At the ML-r²SCAN level, CaAg2Ga6 (space group P4/mmm, #123) shows a predicted E_gap of 0.0 eV.

According to ML-r²SCAN, a solid solution of iron in titanium at a temperature of 750 K has a free energy of solute segregation to grain boundaries of -0.4 eV.

At the ML-r²SCAN with HSE06 band edges level, Pt on S's site in MgBi3As3Pt3S13 (space group C2) (remark: further charges may be stable) shows a (1+/0) charge transition level above the VBM of 0.5 eV.

According to ML-r²SCAN+U, with HSE06's ε∞, CuMgTe2Se2O10 (space group P-1, #2) has a static k value of 10.

According to ML-r²SCAN+rVV10 with HSE06 band edges, Ti(10-10)/Cr2O3(01-12) (remark: this method failed a lab check) has a φ_Bn of 1.5 eV.

According to ML-r²SCAN, Nb2PtGa (space group Pmmm, #47) has a modulus of rigidity of 76 GPa.

According to ML-r²SCAN+rVV10 with HSE06 band edges, interstitial H in P2TeS6 (space group R3) (in the growth that favours it most) (remark: further charges may be stable) has an E_form (E_F at midgap) of 1.0 eV.

At the ML-r²SCAN level, BaMgAu2Zn (space group I-4m2, #119) shows a modulus of rigidity of 16 GPa.

At the ML-HSE06+SOC level, the In0.0625Al0.9375As0.6875P0.3125/ZnxCd1−xS (x = 0.4375) heterojunction, pseudomorphic on Si0.15625Ge0.84375(001) (remark: this method failed a lab check) shows a conduction band step from In0.0625Al0.9375As0.6875P0.3125 to Zn0.4375Cd0.5625S of -0.4 eV.

At the ML-r²SCAN+rVV10 level, amorphous Si56Mg44 oxynitride with 29% N (remark: a learned potential made the glass) shows a density of 2.8 g/cm³.

At the ML-r²SCAN+rVV10 level, TlScAs2S6 (space group Fdd2, #43) shows an electron effective mass of 1.5 m_e.

At the ML-r²SCAN+rVV10 level, Na2BiSbSe4 (space group Imma, #74) shows a compression modulus of 43 GPa.

According to ML-r²SCAN, RuO2 on a ZnO(10-10) substrate has an interface energy per unit area of 1.2 J/m^2.

At the ML-PBEsol+SOC level, SrCaGe3 (space group Cmcm, #63) shows an electrical resistivity at 300 K of 53 μΩ·cm.

At the ML-r²SCAN level, amorphous SiO2/HfO2 with an oxide layer of 75% Al and 25% Mg (remark: a learned potential made the glass; this method failed a lab check; the HfO2 is largely crystalline) shows a ΔVt of 0.01 V.

According to ML-r²SCAN, Mo in dilute solid solution in Sn (tin) (space group I41/amd, #141) has a ΔH_sol (elemental solute reference) of 2.2 eV.

At the ML-r²SCAN+rVV10 level, Ba2SrTh6As9 (space group I4/mmm, #139) shows a predicted E_gap of 0.0 eV.

At the ML-r²SCAN with hybrid band edges level, amorphous Al0.6P0.4O1.9 on monolayer WSe2 (remark: a learned potential made the glass; this method failed a lab check) shows a conduction band offset (CBO, barrier for electrons) of 1.9 eV.

At the ML-r²SCAN with HSE06 band edges level, a Zr(i) center in stannite copper magnesium tin sulfide (at the defect's most favorable μ limit) (remark: further charges may be stable) shows an E_form (E_F at midgap) of 3.9 eV.

According to ML-r²SCAN, amorphous 56.2Sc2O3·29.5Ga2O3·4.8Y2O3·9.5SrO (remark: a learned potential made the glass) has a predicted band gap E_g including band-tail states of 3.9 eV.

According to ML-r²SCAN, the (10-14) surface of ZnSiO3 (zinc metasilicate) (space group R-3c, #167) (from the bulk band edges) has an ionization potential of 7.8 eV.

At the ML-HSE level, a Co(Mg) center in BaMg2As2 (space group P-3m1, #164) (remark: further charges may be stable) shows a (1+/0) charge transition level above the VBM of 0.1 eV.

At the ML-r²SCAN level, SrSn7P10 (space group P1) (remark: without LO-TO splitting) shows a highest Γ-point phonon frequency of 381 1/cm.

According to ML-r²SCAN, a neutral Sm vacancy in Sm2ErGdP4 (space group P2/m) (Sm-rich) has an energy of formation of 7.3 eV.